Estimates from a network trained on simulations for materials that may not exist (not simulated directly):

ML-r2SCAN run on HfZrSb2O7 (#15) finished: hole mass = 1.4 m_e
ML-r2SCAN+rVV10 run on ZnGa2H6N3O6 (#1) finished: hole mass = 9 m_e